# A fitted model's guesses for materials that may not exist

With ML-r²SCAN+U, we obtain for a (101) slab of MgV₂O₄ [I4₁/a] (from the bulk band edges) an ionization potential (IP) of 3.40 eV. With ML-HSE06 hybrid DFT, we obtain for a (001) slab of C₂O₂N₂Br₂ [P2₁/c] (from the bulk band edges) an ionization potential (IP) of 7.46 eV. With ML-HSE06 hybrid DFT, we obtain for a (01-11) slab of Hf₂(CF₂)F₂ [P-3m1] (from the bulk band edges) an ionization potential (IP) of 6.13 eV. Calculations on a (30-1) slab of Mg₃Tl₂FeF₁₅ [C2] (from the bulk band edges) with ML-HSE06 hybrid DFT yield an ionization potential (IP) of 11.00 eV. Calculations on a (22-1) slab of LaY₂GaO₆ [Cc] (from the bulk band edges) with ML-r2SCAN meta-GGA yield an ionization potential (IP) of 6.11 eV. With ML-r²SCAN+rVV10, we obtain for a (001) slab of GaAsS₃ [Pnma] (from the bulk band edges) an ionization potential (IP) of 5.98 eV. With ML-HSE06 hybrid DFT, we obtain for the (110) surface of Mg4FeTaO8 [Im-3m] (from the bulk band edges) an ionization potential (IP) of 6.66 eV. Calculations on the (110) surface of LiNbWO6 [P-421m] (from the bulk band edges) with ML-r2SCAN meta-GGA yield an ionization potential (IP) of 7.74 eV. With ML-HSE06 hybrid DFT, we obtain for a (010) slab of YAu₈Sc₇S₁₆ [Pm] (from the bulk band edges) an ionization potential (IP) of 6.22 eV. Calculations on a (100) slab of AgCuCdSiS₄ [P-1] (from the bulk band edges) with ML-r²SCAN+rVV10 yield an ionization potential (IP) of 5.38 eV. Calculations on the (0001) surface of TlScSe2 [P-3m1] (from the bulk band edges) with ML-r2SCAN meta-GGA yield an ionization potential (IP) of 3.29 eV. With ML-HSE06 hybrid DFT, we obtain for the (001) surface of Li2GeSe4 [C2/m] (from the bulk band edges) an ionization potential (IP) of 5.77 eV. Calculations on a (001) slab of InSbSe₃ [Pnma] (from the bulk band edges) with ML-HSE06 hybrid DFT yield an ionization potential (IP) of 5.97 eV. Calculations on a (101) slab of RaCuTeF [P4/nmm] (from the bulk band edges) with ML-HSE06 hybrid DFT yield an ionization potential (IP) of 3.81 eV. Calculations on a (100) slab of Ca₂Ru₃O₈ [C2/m] (from the bulk band edges) with ML-HSE06 hybrid DFT yield an ionization potential (IP) of 3.59 eV. Calculations on a (010) slab of strontium magnesium molybdate double perovskite [P2₁/c] (from the bulk band edges) with ML-HSE06 hybrid DFT yield an ionization potential (IP) of 7.50 eV. Calculations on a (010) slab of lutetium pyrogermanate [C2/m] (from the bulk band edges) with ML-r2SCAN meta-GGA yield an ionization potential (IP) of 6.42 eV. With ML-r2SCAN meta-GGA, we obtain for a (10-14) slab of strontium nitride bromide [R-3m] (from the bulk band edges) an ionization potential (IP) of 3.26 eV. With ML-r2SCAN meta-GGA, we obtain for a (11-20) slab of Rb₃B₆H₁₂Se₄Br [P6₃mc] (from the bulk band edges) an ionization potential (IP) of 5.91 eV. Calculations on a (001) slab of CoAl₅(BO₃)₆ [P-1] (from the bulk band edges) with ML-HSE06 hybrid DFT yield an ionization potential (IP) of 9.08 eV. Calculations on a (121) slab of C₁₀H₁₂Br₁₀Se₈ [P-1] (from the bulk band edges) with ML-HSE06 hybrid DFT yield an ionization potential (IP) of 6.00 eV. Calculations on a (1110) slab of SrHg₂Cd₂Te₅ [I-4m2] (from the bulk band edges) with ML-r²SCAN+rVV10 yield an ionization potential (IP) of 5.18 eV. Calculations on a (0001) slab of La₂CaRuO₆ [R-3] (from the bulk band edges) with ML-r2SCAN meta-GGA yield an ionization potential (IP) of 2.17 eV. With ML-r²SCAN+U, we obtain for a (001) slab of TaVO₄ [P2₁/c] (from the bulk band edges) an ionization potential (IP) of 5.42 eV. With ML-HSE06 hybrid DFT, we obtain for a (110) slab of samarium aluminate perovskite (from the bulk band edges) (remark: 4f levels left out) an ionization potential (IP) of 7.64 eV. Calculations on a (20-1) slab of Mg₂Ta₂O₇ [P2₁/c] (from the bulk band edges) with ML-r2SCAN meta-GGA yield an ionization potential (IP) of 7.97 eV. Calculations on a (11-2) slab of SnVF₆ [P-1] (from the bulk band edges) with ML-r2SCAN meta-GGA yield an ionization potential (IP) of 5.72 eV. Calculations on a (101) slab of lutetium niobate [I4₁/a] (from the bulk band edges) with ML-HSE06 hybrid DFT yield an ionization potential (IP) of 6.74 eV. Calculations on a (221) slab of La₄PtO₈ [Cmmm] (from the bulk band edges) with ML-r²SCAN+U yield an ionization potential (IP) of 4.76 eV. With ML-r²SCAN+rVV10, we obtain for a (102) slab of stannite copper magnesium tin sulfide (from the bulk band edges) an ionization potential (IP) of 5.45 eV. With ML-HSE06 hybrid DFT, we obtain for the (310) surface of BaBe3P6N12O [I4/mmm] (from the bulk band edges) an ionization potential (IP) of 7.04 eV. With ML-HSE06 hybrid DFT, we obtain for a (102) slab of sodium aluminate [I-42d] (from the bulk band edges) an ionization potential (IP) of 7.28 eV.